# Estimates from a network trained on simulations (not calculations)

crystal, space group, system, method, remark, result
CuCo3Al2Zr4, Immm, -, ML-r2SCAN, -, dip position in the reflection spectrum 512 nm
PdSn2Mn2ZrF14, P1, -, ML-r2SCAN+rVV10 and r2SCAN, -, maximum piezoelectric energy-harvesting figure of merit (FOM) 2.67 GPa
In4Pd4Sc3, Immm, -, ML-r2SCAN, -, formation enthalpy with spin-orbit coupling -0.67 eV atom⁻¹
Sr2TeF2, I4/mmm, "S atom occupying a F lattice site, defect formation energy minimized over growth conditions", ML-r2SCAN with HSE06 band edges, further charges may be stable, formation energy E_f of the defect with charge -1 for a Fermi level at the top of the valence band 3.07 eV
HfMg5GaCo11, P3m1, -, ML-r2SCAN, -, absorptive part of the interband relative permittivity at 1.25 eV 31.7
Pd2NiZr2MgHf2, P4mm, -, ML-r2SCAN, -, C33 157 GPa
Pt2ZrSb3, I4/mmm, -, ML-r2SCAN, -, transverse acoustic velocity 1.85 km s⁻¹
PdMoTi4, P4/mmm, -, ML-r2SCAN, -, −Re(ε)/Im(ε) at a wavelength of 633 nm 0.20